# Surrogate-model predictions for possibly hypothetical materials (not first-principles results)

Crystal	Method	Remark	Modulus of elasticity [GPa]
amorphous 60.4SiO2–19.8ZrO2–15.6CaO–4.2B2O3 (mol%)	ML-r2SCAN+rVV10	a learned potential made the glass	69
amorphous Co80Zr17Nb3	ML-r2SCAN	a learned potential made the glass; the modulus is about 15% above a fully relaxed glass's	138
amorphous Al0.51Si0.49O1.122N0.415	ML-r2SCAN+rVV10	a learned potential made the glass	148
amorphous 80SiO2–14.7WO3–5.3La2O3 (mol%)	ML-r2SCAN+rVV10	a learned potential made the glass	55
amorphous La0.78Al0.22O0.543N0.638	ML-r2SCAN+rVV10	a learned potential made the glass	77
amorphous In7Si37Te56	ML-r2SCAN+rVV10	a learned potential made the glass	23.5
amorphous Si0.9Al0.1O1.78N0.114	ML-r2SCAN+rVV10	a learned potential made the glass	81
amorphous Sn24Zn35Te41	ML-r2SCAN+rVV10	a learned potential made the glass	36.5